At the ML model of a dielectric-dependent hybrid + spin-orbit coupling level, the junction between β-Al0.25In0.25Ga1.5O3 and β-Ga0.5Al1.5O3, coherently strained to (−201)-oriented β-In0.25Ga1.75O3 (remark: this method failed a lab check) shows a conduction-band offset (β-Al1.5Ga0.5O3 minus β-Al0.25In0.25Ga1.5O3) of 1.0 eV.

According to an ML model of a dielectric-dependent hybrid + spin-orbit coupling, the junction between β-Ga1.25Al0.75O3 and β-Ga1.5In0.5O3, coherently strained to (001)-oriented β-Al0.25In0.25Ga1.5O3 (remark: this method failed a lab check) has a conduction-band offset (β-In0.5Ga1.5O3 minus β-Al0.75Ga1.25O3) of -0.9 eV.

According to an ML model of a dielectric-dependent hybrid + spin-orbit coupling, β-In2O3/β-Al0.25In0.5Ga1.25O3 on β-Al1.25In0.5Ga0.25O3(001) (remark: this method failed a lab check) has a conduction-band offset (β-Al0.25In0.5Ga1.25O3 minus β-In2O3) of 0.9 eV.

At the ML model of a dielectric-dependent hybrid + spin-orbit coupling level, the junction between β-Ga2O3 and β-Ga0.75Al1.25O3, coherently strained to (−201)-oriented β-AlGaO3 (remark: this method failed a lab check) shows a conduction-band offset (β-Al1.25Ga0.75O3 minus β-Ga2O3) of 1.1 eV.

According to an ML model of a dielectric-dependent hybrid + spin-orbit coupling, NaNb0.75Sb0.25O3/KNb0.5Sb0.5O3 on KTaO3(001) (remark: this method failed a lab check) has a conduction-band offset (KNb0.5Sb0.5O3 minus NaNb0.75Sb0.25O3) of 0.8 eV.

According to an ML model of a dielectric-dependent hybrid + spin-orbit coupling, the junction between Ca0.5Sr0.5HfO3 and Ca0.5Sr0.5ZrO3, coherently strained to (001)-oriented PrScO3 (remark: this method failed a lab check) has a conduction-band offset (Sr0.5Ca0.5ZrO3 minus Sr0.5Ca0.5HfO3) of -0.5 eV.

According to an ML model of a dielectric-dependent hybrid + spin-orbit coupling, the junction between β-Ga1.5In0.5O3 and β-Ga1.75In0.25O3, coherently strained to (001)-oriented β-Ga2O3 (remark: this method failed a lab check) has a conduction-band offset (β-In0.25Ga1.75O3 minus β-In0.5Ga1.5O3) of 0.2 eV.

At the ML model of a dielectric-dependent hybrid + spin-orbit coupling level, the junction between LaIn0.5Sc0.5O3 and Ba0.5Sr0.5Hf0.25Ti0.75O3, coherently strained to (001)-oriented SrZr0.25Sn0.75O3 (remark: this method failed a lab check) shows a conduction-band offset (Ba0.5Sr0.5Hf0.25Ti0.75O3 minus LaSc0.5In0.5O3) of -2.9 eV.

At the ML model of a dielectric-dependent hybrid + spin-orbit coupling level, the junction between β-Al0.25In0.5Ga1.25O3 and β-In0.25Al0.75GaO3, coherently strained to (001)-oriented β-Al1.25In0.5Ga0.25O3 (remark: this method failed a lab check) shows a conduction-band offset (β-Al0.75In0.25GaO3 minus β-Al0.25In0.5Ga1.25O3) of 0.6 eV.

According to an ML model of a dielectric-dependent hybrid + spin-orbit coupling, the junction between β-Ga0.5Al1.5O3 and β-Al0.5In0.25Ga1.25O3, coherently strained to (010)-oriented β-Al1.5Ga0.5O3 (remark: this method failed a lab check) has a conduction-band offset (β-Al0.5In0.25Ga1.25O3 minus β-Al1.5Ga0.5O3) of -1.4 eV.

At the ML model of a dielectric-dependent hybrid + spin-orbit coupling level, the junction between β-In2O3 and β-AlGa0.5In0.5O3, coherently strained to (001)-oriented β-Al1.5In0.5O3 (remark: this method failed a lab check) shows a conduction-band offset (β-AlIn0.5Ga0.5O3 minus β-In2O3) of 1.3 eV.

At the ML model of a dielectric-dependent hybrid + spin-orbit coupling level, the junction between β-Ga2O3 and β-Al0.75In0.5Ga0.75O3, coherently strained to (010)-oriented β-AlIn0.25Ga0.75O3 (remark: this method failed a lab check) shows a conduction-band offset (β-Al0.75In0.5Ga0.75O3 minus β-Ga2O3) of -0.1 eV.

At the ML model of a dielectric-dependent hybrid + spin-orbit coupling level, KTa0.5Sb0.5O3/CaSnO3 on SrTiO3(001) (remark: this method failed a lab check) shows a conduction-band offset (CaSnO3 minus KTa0.5Sb0.5O3) of -0.4 eV.

According to an ML model of a dielectric-dependent hybrid + spin-orbit coupling, the junction between β-Ga1.25Al0.75O3 and β-Ga0.5Al1.5O3, coherently strained to (−201)-oriented β-AlGaO3 (remark: this method failed a lab check) has a conduction-band offset (β-Al1.5Ga0.5O3 minus β-Al0.75Ga1.25O3) of 0.7 eV.

At the ML model of a dielectric-dependent hybrid + spin-orbit coupling level, the junction between LaSc0.75Al0.25O3 and Ba0.5Ca0.5Zr0.25Hf0.75O3, coherently strained to (001)-oriented LaScO3 (remark: this method failed a lab check) shows a conduction-band offset (Ba0.5Ca0.5Zr0.25Hf0.75O3 minus LaAl0.25Sc0.75O3) of -0.9 eV.

At the ML model of a dielectric-dependent hybrid + spin-orbit coupling level, the junction between β-In0.25Al0.75GaO3 and β-Al1.25In0.5Ga0.25O3, coherently strained to (−201)-oriented β-AlGaO3 (remark: this method failed a lab check) shows a conduction-band offset (β-Al1.25In0.5Ga0.25O3 minus β-Al0.75In0.25GaO3) of 0.1 eV.

According to an ML model of a dielectric-dependent hybrid + spin-orbit coupling, the junction between SrSn0.25Zr0.75O3 and Ba0.5Ca0.5Zr0.25Hf0.75O3, coherently strained to (001)-oriented SrSnO3 (remark: this method failed a lab check) has a conduction-band offset (Ba0.5Ca0.5Zr0.25Hf0.75O3 minus SrZr0.75Sn0.25O3) of -0.4 eV.

At the ML model of a dielectric-dependent hybrid + spin-orbit coupling level, the junction between SrHfO3 and Pb0.5Sr0.5HfO3, coherently strained to (001)-oriented CaZrO3 (remark: this method failed a lab check) shows a conduction-band offset (Sr0.5Pb0.5HfO3 minus SrHfO3) of -1.2 eV.

According to an ML model of a dielectric-dependent hybrid + spin-orbit coupling, the junction between β-AlGa0.5In0.5O3 and β-Ga1.5Al0.5O3, coherently strained to (001)-oriented β-Al0.5Ga1.5O3 (remark: this method failed a lab check) has a conduction-band offset (β-Al0.5Ga1.5O3 minus β-AlIn0.5Ga0.5O3) of 0.3 eV.

According to an ML model of a dielectric-dependent hybrid + spin-orbit coupling, the junction between PbGe0.75Ti0.25O3 and LaAlO3, coherently strained to (001)-oriented KTa0.75Sb0.25O3 (remark: this method failed a lab check) has a conduction-band offset (LaAlO3 minus PbTi0.25Ge0.75O3) of 1.8 eV.

According to an ML model of a dielectric-dependent hybrid + spin-orbit coupling, the junction between YAlO3 and CaSnO3, coherently strained to (001)-oriented Na0.5Ag0.5Ta0.5Nb0.5O3 (remark: this method failed a lab check) has a conduction-band offset (CaSnO3 minus YAlO3) of -2.5 eV.

At the ML model of a dielectric-dependent hybrid + spin-orbit coupling level, LaAl0.25Ga0.75O3/SrHfO3 on PbHfO3(001) (remark: this method failed a lab check) shows a conduction-band offset (SrHfO3 minus LaAl0.25Ga0.75O3) of 0.7 eV.

At the ML model of a dielectric-dependent hybrid + spin-orbit coupling level, SrTiO3/NaNbO3 on PrScO3(001) (remark: this method failed a lab check) shows a conduction-band offset (NaNbO3 minus SrTiO3) of -0.4 eV.

At the ML model of a dielectric-dependent hybrid + spin-orbit coupling level, the junction between SrSnO3 and SrTiO3, coherently strained to (001)-oriented PbTiO3 (remark: this method failed a lab check) shows a conduction-band offset (SrTiO3 minus SrSnO3) of -0.2 eV.

At the ML model of a dielectric-dependent hybrid + spin-orbit coupling level, the junction between β-Ga1.5In0.5O3 and β-AlGa0.75In0.25O3, coherently strained to (001)-oriented β-Al0.75Ga1.25O3 (remark: this method failed a lab check) shows a conduction-band offset (β-AlIn0.25Ga0.75O3 minus β-In0.5Ga1.5O3) of 0.9 eV.

At the ML model of a dielectric-dependent hybrid + spin-orbit coupling level, the junction between BiGaO3 and Pb0.5Ba0.5SnO3, coherently strained to (001)-oriented LaGaO3 (remark: this method failed a lab check) shows a conduction-band offset (Ba0.5Pb0.5SnO3 minus BiGaO3) of -0.8 eV.

According to an ML model of a dielectric-dependent hybrid + spin-orbit coupling, the junction between PbHfO3 and NaTaO3, coherently strained to (001)-oriented La0.5Bi0.5Al0.5Sc0.5O3 (remark: this method failed a lab check) has a conduction-band offset (NaTaO3 minus PbHfO3) of 0.1 eV.

At the ML model of a dielectric-dependent hybrid + spin-orbit coupling level, the junction between Sr0.5Ba0.5ZrO3 and KNb0.25Ta0.75O3, coherently strained to (001)-oriented K0.5Ag0.5NbO3 (remark: this method failed a lab check) shows a conduction-band offset (KTa0.75Nb0.25O3 minus Ba0.5Sr0.5ZrO3) of -1.8 eV.

At the ML model of a dielectric-dependent hybrid + spin-orbit coupling level, the junction between AgNbO3 and YInO3, coherently strained to (001)-oriented BaTiO3 (remark: this method failed a lab check) shows a conduction-band offset (YInO3 minus AgNbO3) of 1.9 eV.

At the ML model of a dielectric-dependent hybrid + spin-orbit coupling level, the junction between β-Ga1.75In0.25O3 and β-Ga1.5In0.5O3, coherently strained to (010)-oriented β-Al0.25Ga1.75O3 (remark: this method failed a lab check) shows a conduction-band offset (β-In0.5Ga1.5O3 minus β-In0.25Ga1.75O3) of -0.3 eV.

At the ML model of a dielectric-dependent hybrid + spin-orbit coupling level, the junction between SrTi0.25Hf0.75O3 and Ba0.5Sr0.5Zr0.75Sn0.25O3, coherently strained to (001)-oriented KNbO3 (remark: this method failed a lab check) shows a conduction-band offset (Ba0.5Sr0.5Zr0.75Sn0.25O3 minus SrHf0.75Ti0.25O3) of 1.0 eV.

At the ML model of a dielectric-dependent hybrid + spin-orbit coupling level, the junction between NaTaO3 and KNbO3, coherently strained to (001)-oriented AgNb0.75Sb0.25O3 (remark: this method failed a lab check) shows a conduction-band offset (KNbO3 minus NaTaO3) of -1.1 eV.